These calculated values have been blurred a little, so none is exact

crystal  case  functional  E_bind (energy cost of separating the pair) for Ba_Hf[−2] + Nb_Hf[−1] -> (Ba_Hf-Nb_Hf)[−3] [eV]
baddeleyite-type HfO2  Nb_Hf–Ba_Hf  approximate HSE06  -0.21